Output of a DFT surrogate for known or invented materials.

Fm-3m NdSb(100) on I4/mmm Gd2BiO2(001)
functional: ML-r²SCAN+rVV10
remark: this method failed a lab check
ideal work of separation: 1.7 J m-2

P41212 SiO2(001) on Pm-3m TaIr3(111)
functional: ML-r²SCAN+rVV10
remark: this method failed a lab check
ideal work of separation: 2.8 J m-2

film of BaI2 (001) on Cs2PbCl6 (111)
functional: ML-r²SCAN+rVV10
remark: this method failed a lab check
ideal work of separation: 0.3 J m-2

film of Cs (110) on CoAl (110)
functional: ML-r²SCAN+rVV10
remark: this method failed a lab check
ideal work of separation: 1.0 J m-2

P-3m1 La2O2S(0001) on P-4m2 CdZnTe2(100) [zincblende (110)]
functional: ML-r²SCAN+rVV10
remark: this method failed a lab check
ideal work of separation: 0.4 J m-2

Cmcm CaSO4(001) on I4/m Ti5Se4(110)
functional: ML-r²SCAN+rVV10
remark: this method failed a lab check
ideal work of separation: 0.5 J m-2

P6/mmm HfB2(10-11) on P63/mmc MoS2(0001)
functional: ML-r²SCAN+rVV10
remark: this method failed a lab check
ideal work of separation: 0.8 J m-2

film of Mg2Ge (111) on BP (110)
functional: ML-r²SCAN+rVV10
remark: this method failed a lab check
ideal work of separation: 0.9 J m-2

film of MgB2 (0001) on NbO (110)
functional: ML-r²SCAN+rVV10
remark: this method failed a lab check
ideal work of separation: 3.9 J m-2

film of Sb (0001) on Ti5Al2C3 (0001)
functional: ML-r²SCAN+rVV10
remark: this method failed a lab check
ideal work of separation: 2.3 J m-2

film of AlSb (110) on Zr5Te4 (110)
functional: ML-r²SCAN+rVV10
remark: this method failed a lab check
ideal work of separation: 0.7 J m-2

film of CaIn2P2 (0001) on Ag3PS4 (100)
functional: ML-r²SCAN+rVV10
remark: this method failed a lab check
ideal work of separation: 1.2 J m-2

film of CrB4 (100) on cubic SrZrO3 (110), lattice match 2
functional: ML-r²SCAN+rVV10
remark: this method failed a lab check
ideal work of separation: 2.4 J m-2

film of Ti2AlN (10-10) on K2HgO2 (001)
functional: ML-r²SCAN+rVV10
remark: this method failed a lab check
ideal work of separation: 1.0 J m-2

film of TiB (101) on AgCuS (010)
functional: ML-r²SCAN+rVV10
remark: this method failed a lab check
ideal work of separation: 3.2 J m-2

P4132 Ta3Al2C(100) on I-4 Ni3P(110)
functional: ML-r²SCAN+rVV10
remark: this method failed a lab check
ideal work of separation: 3.8 J m-2